At the ML-r²SCAN+U level, LaCe2UO8 in Pmmm shows a mean electron effective mass of 9.0 m_e.